Estimated by a model fitted to DFT

When a P63/mmc Co(10-11)/Cmc21 Ge2ON2(010) junction is calculated with ML-predicted r²SCAN+rVV10 (remark: this method failed a lab check: work of separation), the ideal work of separation is 2.6 J/m2.
We ran ML-predicted r²SCAN+rVV10 on a Cmcm ZrSi2(021)/P63/mmc Sr(10-10) junction and found that its ideal work of separation is 1.9 J/m2.